film of P6/mmm HfB2 (0001) on P6_3/mmc MoS2 (0001); ML-r2SCAN+rVV10 with HSE06 band edges (remark: this method failed a lab check); ΦBn: 0.6 eV
Li2Hg3P4 (P21/c); ML-r2SCAN+rVV10; shear modulus G: 23 GPa